These calculated values have been blurred a little, so none is exact

m-HfO2, substitutional In on the Hf sublattice paired with a Mg_Hf substitution by approximate HSE06 → binding energy (positive if they attract) (In_Hf(-1) + Mg_Hf(-2) → In_Hf–Mg_Hf(-3)) 0.24 eV
hexagonal GaN, Li on Ga's site next to Zn on Ga's site by approximate HSE06 → binding energy of the -2 complex -0.85 eV
corundum (Al2O3), complex of Ge at an Al site and substitutional La on the Al sublattice by approximate HSE06 → pair binding energy (Ge_Al(+1) + La_Al(+1) → Ge_Al–La_Al(+2)) 0.05 eV